| Compound | Space group | Method | Remark | Predicted bandgap [eV] |
|---|---|---|---|---|
| CuC6N2H16Br4 | Pmmn | ML-DD-r²SCANH with spin-orbit coupling | - | 3.54 |
| Ac2AlTiS5N | I4mm | ML-DFT-HSE06 | - | 1.02 |
| Ba4MgO5 | R-3m | ML-DFT-HSE06 | - | 3.38 |
| BaAu2O4 | I41/a | an ML model of an optimally tuned hybrid with spin-orbit coupling | - | 3.35 |
| KLiCuPO4 | P32 | ML-DFT-HSE06 | - | 4.49 |
| Cs4K6Mn10Cl15F15 | R32 | ML-DFT-HSE06 | - | 5.15 |
| SrCr2O6 | C2/m | ML-DFT-HSE06 | - | 2.60 |
| Cs4O5Te | I4 | ML-DFT-HSE06 | - | 3.22 |
| CoCd3B8Sn4As16 | I-4m2 | ML-DFT-HSE06 | - | 0.61 |
| Co2TaO6 | P-31m | ML-DFT-HSE06 | - | 0.04 |
| CaMg6Al6Cd2S18 | P1 | ML-G0W0 with spin-orbit coupling | - | 4.99 |
| SrAgScF6 | P-31c | ML-DFT-HSE06 | - | 5.19 |
| CaP2N4 | Cc | ML-DFT-HSE06 | - | 5.17 |
| HoYCuPO2 | P63mc | ML-GW (G0W0@HSE06) | 4f levels left out | 1.27 |
| SrCaIr2O6 | Pmc21 | ML-DFT-HSE06 | - | 0.09 |
| barium fluorotitanate | R-3 | ML-DFT-HSE06 | - | 6.95 |
| FeZn2InTe4 | I-42m | ML-DD-r²SCANH with spin-orbit coupling | - | 1.11 |
| Si5Sn5H16O5 | P-1 | ML-DFT-HSE06 | - | 2.74 |
| PbSn2SeTe2 | I4/mmm | ML-DFT-HSE06 | - | 0.18 |
| Pr2GaSe | Cmcm | ML-DFT-HSE06 | 4f levels left out | 0.00 |
| Hf2Zn2CdO7 | P2/m | ML-DFT-HSE06 | - | 3.82 |
| Na4Sc3MnTe4Se4 | I-4m2 | ML-DFT-HSE06 | - | 0.00 |
| Tl2USnS4 | P2/m | ML-DFT-HSE06 | - | 1.43 |
| MgZn2NiO4 | I-42m | ML-DD-RSH-CAM with spin-orbit coupling | - | 4.30 |
| CsTa(PO4)2 | P-3 | ML-DFT-HSE06 | - | 5.31 |
| Mg4CdSe5 | I-4m2 | ML-HSE06+D3 | - | 3.01 |
| Mg7Si6PoF42 | R-3 | ML-DFT-HSE06 | - | 7.63 |
| AmGeO4 | I41/amd | ML-DFT-HSE06 | - | 2.11 |
| C6H7N3OS | P-1 | ML-DFT-HSE06 | - | 3.73 |
| Hg3Zr2B6O16 | P-1 | ML-DFT-HSE06 | - | 3.80 |
| Pb4GeTeS4 | Pm | ML-DFT-HSE06 | - | 0.95 |
| SrLaAgTe2Se | C2/c | ML-DFT-HSE06 | - | 1.67 |